Estimated by a model fitted to DFT

Q: What does ML-predicted r2SCAN+rVV10 give for orthorhombic MgTi2O5(001)/orthorhombic Ca2Sn(100)?
A: The work of separation is 1.3 J/m2.

Task: estimate the ML-predicted r2SCAN+rVV10 result for tetragonal CoPt(101)/cubic LiBr(110) (remark: this method failed a lab check: work of separation).
Answer: work of separation 0.66 J/m2

Q: What does ML-predicted r2SCAN+rVV10 give for rhombohedral NiTiO3(0001)/orthorhombic Si2N2O(010)?
A: The work of separation is 2.04 J/m2.

Task: estimate the ML-predicted r2SCAN+rVV10 result for Pnma NiGe(001) on Pnma MgB4(001) (remark: this method failed a lab check: work of separation).
Answer: work of separation 2.59 J/m2

Q: What does ML-predicted r2SCAN+rVV10 give for hexagonal Hf(0001)/orthorhombic BeSiN2(100) (remark: this method failed a lab check: work of separation)?
A: The work of separation is 3.45 J/m2.

Task: estimate the ML-predicted r2SCAN+rVV10 result for P4/mmm FePt(101) on P63/mmc Ru(10-10).
Answer: work of separation 4.15 J/m2

Q: What does ML-predicted r2SCAN+rVV10 give for rhombohedral SrNiF6(11-20)/hexagonal BeO(11-20)?
A: The work of separation is 0.78 J/m2.

Task: estimate the ML-predicted r2SCAN+rVV10 result for cubic V3Sb(100)/tetragonal Zr3Te(100).
Answer: work of separation 3.25 J/m2